formula	symmetry	system	method	remark	result
amorphous arsenic-tellurium (9 at.% As and 91 at.% Te)	-	-	ML-r²SCAN+D3	a learned potential made the glass	estimated band gap excluding tail states 0.85 eV
CuPd4Sn	Amm2	-	ML-DFT (r2SCAN)	-	E<sub>f</sub> -0.32 eV atom⁻¹
CsF(100) deposited on AgAlO<sub>2</sub>(10-10)	-	-	ML-r²SCAN+rVV10 with HSE06 band edges	-	valence-band offset (CsF minus AgAlO<sub>2</sub>) -1.24 eV
Cr<sub>3</sub>GaC<sub>2</sub>	P6<sub>3</sub>/mmc	-	ML-r²SCAN, quasi-harmonic to first order	-	r²SCAN orientation-averaged coefficient of linear thermal expansion at 300 K 9.2 ×10⁻⁶ K⁻¹
Ca2YMg2	I4/mmm	(105) surface	ML-DFT (r2SCAN)	-	work function φ 3.15 eV
amorphous gallium-germanium-antimony-sulfur (15 at.% Ga, 35 at.% Ge, 28 at.% Sb and 22 at.% S)	-	-	ML-r²SCAN+D3	a learned potential made the glass	estimated band gap excluding tail states 1.24 eV
CaYPt	P4/mmm	neutral yttrium vacancy, in the yttrium-rich limit	ML-DFT (r2SCAN)	-	ΔE<sub>f</sub> 1.75 eV
TaO	Pm-3m	-	ML-DFT (r2SCAN)	-	average linear thermal expansivity at T = 300 K 5.4 ×10⁻⁶ K⁻¹
La0.5Y0.5GaO3/KTa0.25Sb0.75O3 on PbTiO3(001)	-	-	an ML model of a dielectric-dependent hybrid+SOC	this method failed a lab check	conduction-band offset (KTa<sub>0.25</sub>Sb<sub>0.75</sub>O<sub>3</sub> minus La<sub>0.5</sub>Y<sub>0.5</sub>GaO<sub>3</sub>) -3.02 eV
TiAl<sub>2</sub> on a c-BN(110) substrate	-	-	ML-r²SCAN with HSE06 band edges	this method failed a lab check	barrier height Φ<sub>Bn</sub> 3.02 eV
Ca<sub>2</sub>InRuO<sub>6</sub>	P2<sub>1</sub>/c	-	ML-DFT (r2SCAN)	-	shear modulus 77 GPa
amorphous Ta44Si29Nb16Hf11 oxide	-	-	ML-r²SCAN+rVV10	a learned potential made the glass	formation energy relative to the pure elements -3.03 eV atom⁻¹
Hf<sub>2</sub>Zn<sub>2</sub>C	R-3m	-	ML-DFT (r2SCAN)	-	intraband plasma frequency 4.00 eV
In(101) on a Fe(100) substrate	-	-	ML-r²SCAN+rVV10	this method failed a lab check	work of separation per unit area 2.45 J/m²
Tm2Pt9Ga3	C2/c	(310) surface	ML-DFT (r2SCAN)	-	γ<sub>surf</sub> 1.65 J/m²
amorphous Te56Nb38Al6 oxide	-	-	ML-DFT (r2SCAN)	a learned potential made the glass	ε<sub>s</sub> 23.1
Zr<sub>2</sub>InN	P4/nmm	(110)-oriented surface	ML-r²SCAN+rVV10	-	work function φ 3.65 eV
Sr<sub>2</sub>PdCu	P6<sub>3</sub>/mmc	-	ML-r²SCAN+rVV10	-	estimated energy band gap 0.00 eV
La<sub>4</sub>Zr<sub>3</sub>O<sub>12</sub>	P1	carbon substitutional on oxygen	ML-hybrid DFT (HSE06)	further charges may be stable	(−/0) CTL above the VBM 3.04 eV
La<sub>6</sub>ScAs<sub>5</sub>	Cmmm	-	ML-DFT (r2SCAN)	-	shear modulus 35.3 GPa
SbNF<sub>10</sub>	Cm	-	ML-r²SCAN+rVV10	without LO-TO splitting	highest Γ-point phonon frequency 1443 cm-1
C5H4O2N2	P21/m	C and N on each other's sites, charge: 0	ML-DFT (r2SCAN)	-	site-exchange energy for two neighboring atoms 1.18 eV
Ba<sub>3</sub>Tm<sub>4</sub>O<sub>9</sub>	R3	300 K	ML-DFT (r2SCAN)	-	κ<sub>lat</sub> without phonon-isotope scattering 1.51 W m⁻¹ K⁻¹
Y<sub>2</sub>GaMo<sub>3</sub>N<sub>3</sub>	C2/m	(201)-oriented surface	ML-DFT (r2SCAN)	-	work function φ 3.44 eV